formula & method & work of separation without relaxation [J/m2] \\
\hline
monolayer ZrNCl on Td-WTe2 & ML-r2SCAN+rVV10 & 0.2 \\
NiTe$_2$/SnS monolayer & ML-r2SCAN+rVV10 & 0.4 \\